# Surrogate-model predictions for known or invented materials (not first-principles results)

[ML-r2SCAN+rVV10] SbB3O6 (space group P63): mean electron mass = 1.49 electron masses
[ML-r2SCAN+U] NaCaVCl6 (space group P-31c): mean electron mass = 11.8 electron masses
[ML-r2SCAN] LaGaN2 (space group P3_121): mean electron mass = 0.79 electron masses
[ML-r2SCAN] RaSi(PO4)2 (space group C2/m): mean electron mass = 0.48 electron masses
[ML-r2SCAN+rVV10] CuC3NH4I (space group P-1): mean electron mass = 4.1 electron masses
[ML-r2SCAN+rVV10] CsCeS2 (space group P6_3/mmc): mean electron mass = 1.14 electron masses
[ML-r2SCAN] YAgSeS (space group P2_1): mean electron mass = 0.51 electron masses
[ML-r2SCAN+rVV10] GeN4H10F6 (space group P2_1/c): mean electron mass = 0.69 electron masses